Machine-learning estimates, not calculations

At the estimated r²SCAN+rVV10 level, La(111) on B-ended MoB2(0001) (rhombohedral MoB2 structure) (remark: this method has passed no lab check, and failed one on pairs that react) shows a reversible work per unit area to separate the interface into two free surfaces of 3.9 J/m2. According to estimated r²SCAN+rVV10, NiGe (001) deposited on LiF (100) (remark: this method failed a lab check: work of separation) has a work per unit area to separate the interface into two free surfaces of 0.35 J/m2. At the estimated r²SCAN+rVV10 level, Th (111) deposited on Pd$_{2}$B (010) shows a work per unit area to separate the interface into two free surfaces of 3.34 J/m2. According to estimated r²SCAN+rVV10, CuAu$_{3}$ (100) deposited on LaBr$_{3}$ (10$\bar{1}$0) (remark: this method failed a lab check: work of separation) has a work per unit area to separate the interface into two free surfaces of 0.49 J/m2. According to estimated r²SCAN+rVV10, GaN (11$\bar{2}$0) with a Be (0001) overlayer (remark: this method failed its lab check) has a reversible work per unit area to separate the interface into two free surfaces of 1.9 J/m2. According to estimated r²SCAN+rVV10, Cmcm LaRh(010) on C2/c ZrMo2O8(001) (remark: this method failed a lab check: work of separation) has a work per unit area to separate the interface into two free surfaces of 1.8 J/m2. According to estimated r²SCAN+rVV10, I4/m Ti4O5(100) on I4/mmm MoSi2(001) has a work per unit area to separate the interface into two free surfaces of 2.62 J/m2. At the estimated r²SCAN+rVV10 level, Ir(111) on C(001) (diamond structure) (remark: this method failed its lab check) shows a reversible work per unit area to separate the interface into two free surfaces of 3.72 J/m2. At the estimated r²SCAN+rVV10 level, Ni$_{3}$Ge (110) deposited on Bi$_{4}$Si$_{3}$O$_{12}$ (110) (remark: this method failed a lab check: work of separation) shows a work per unit area to separate the interface into two free surfaces of 1.5 J/m2. According to estimated r²SCAN+rVV10, CuAl$_{2}$ (211) deposited on MnIr (110) has a work per unit area to separate the interface into two free surfaces of 4.01 J/m2. At the estimated r²SCAN+rVV10 level, IrO$_{2}$ (110) deposited on TiSi$_{2}$ (010) [Fddd] shows a work per unit area to separate the interface into two free surfaces of 3.59 J/m2. At the estimated r²SCAN+rVV10 level, Ge (110) deposited on NaN$_{3}$ (11$\bar{2}$0) shows a work per unit area to separate the interface into two free surfaces of 0.48 J/m2.